Approximate values from a learned model for real and hypothetical materials (not first-principles results):

When Ge16Sb16Te35Se5 in P-3m1 (at 300 K) is calculated with ML-r2SCAN+rVV10, the isotopically pure lattice thermal conductivity is 1.1 W/(m K).
We ran ML-r²SCAN on GaSnAsO6 in P-31c, no. 163 and found that its shear modulus is 120 GPa.
We ran ML-r2SCAN+rVV10 on BaSr3Se2O2 in C2/m, no. 12 and found that its formation energy is -2.6 eV/atom.
We ran ML-r²SCAN on Y3Sc2Ge2As2 in Cmce and found that its formation energy is -1.3 eV/atom.
When Ti4As(PO4)6 in P-1 is calculated with ML-r2SCAN+U, the electron effective mass is 18 m_e.
We ran ML-r²SCAN on amorphous Ga0.46Zn0.24Si0.22Hf0.08Ox (remark: a learned potential made the glass) and found that its static dielectric constant is 10.
We ran ML-r²SCAN on double perovskite Ba2MgTeO6 and found that its mean linear thermal expansion at 300 K is 11 ppm/K.
When a-Al2O3 with a BaBi overlayer is calculated with ML-r²SCAN (remark: a learned potential made the glass; this method failed a lab check), the effective work function is 3.4 eV.
We ran ML-r2SCAN+rVV10 on the (101) surface of C14H10CdN2O5 in P2/c and found that its surface energy is 0.2 J/m2.
We ran ML-r2SCAN with HSE06 band edges on v_Sb in Ca2MgSi3Sb3P3 in Cc, no. 9 (remark: further charges may be stable) and found that its transition level above valence band (+1/0) is 0.6 eV.
We ran ML-r2SCAN+rVV10 with HSE06 band edges on La(001) on Sn-ended SrSnO3(010) (orthorhombic perovskite structure) and found that its electron barrier is -0.2 eV.
When amorphous Si52La29Mg19 oxide is calculated with ML-HSE06 (remark: a learned potential made the glass), the estimated gap with tail states is 5.7 eV.